manganese diboride (MnB₂) in P6/mmm was studied in ML-r²SCAN, where its phonon-limited resistivity at 300 K equals 23.6 μΩ cm. As₆Cu₃O₂₄Sc₄ in P1̄ was studied in ML-r2SCAN+U, where its bulk modulus equals 103 GPa. the monoclinic Pt₆Si₅(001)/cubic Mg₃NF₃(100) interface was studied in ML-r2SCAN+rVV10 with HSE06 band edges (remark: this method failed a lab check), where its electron barrier equals 2.44 eV. B₂GaMo₂ in Pmmn was studied in ML-r²SCAN, where its formation energy equals -0.35 eV/atom. Within ML-r²SCAN, Mg₃O₁₂SeW₂(130) in Pnma is found to have an ionization energy of 7.55 eV. Within ML-r²SCAN, the (110) surface of Sr4Se3S in Pmn21 (from the bulk band edges) is found to have an ionization energy of 5.06 eV. glassy Ta₀.₅₉Ti₀.₂₆Bi₀.₁₅Ox was studied in ML-r2SCAN with HSE06's shift (remark: a learned potential made the glass; this method failed a lab check), where its predicted Tauc gap equals 4.20 eV. P4/nmm BaHI(001) on P63/mmc V2GaC(0001) was studied in ML-r2SCAN+rVV10 (remark: this method failed a lab check), where its work of separation equals 1.26 J/m². amorphous Te53Ta25Al22 oxynitride with 34% N was studied in an ML model of a learned potential, where its density equals 5.33 g/cm³. Within ML-r²SCAN, Ba₅Bi₂Pb in Cmcm is found to have a shear modulus of 12.9 GPa. glassy Al₀.₆Ti₀.₂₆Zr₀.₀₈Si₀.₀₆Ox was studied in ML-r2SCAN with HSE06's shift (remark: a learned potential made the glass; this method failed a lab check), where its predicted Tauc gap equals 4.38 eV. Within ML-r2SCAN+rVV10 with HSE06 band edges, rhombohedral KPrO₂(101̄4) on a tetragonal iron trigallide (101) substrate (remark: 4f levels left out) is found to have a valence offset (film less substrate) of -2.62 eV. amorphous In38Al25W23Si14 oxide was studied in ML-r2SCAN+rVV10 (remark: a learned potential made the glass), where its density equals 5.42 g/cm³. Within ML-HSE, glassy Zn₀.₅Si₀.₂₅Al₀.₁₃Ta₀.₁₂Ox (remark: a learned potential made the glass) is found to have a predicted gap with tail states of 4.69 eV. amorphous Ge44Si19As37 was studied in ML-r2SCAN+rVV10 (remark: a learned potential made the glass), where its density equals 4.71 g/cm³. Within ML-HSE, AgCoO₂₄Se₂V₁₃ in Pm is found to have a predicted band gap of 1.06 eV.